Estimated by a model fitted to DFT

Compound, Method, Work of separation [J/m²]
Pa (110)/Nb2C (100) interface, estimated r2SCAN+rVV10, 4.57